Estimated by a model fitted to DFT

| compound | functional | remark | work of separation [J/m²] |
|---|---|---|---|
| film of Ag3Sn(001) [Pmmn] on HfSiO4(110) [I41/amd] | ML-predicted r²SCAN+rVV10 | this method failed a lab check: work of separation | 0.45 |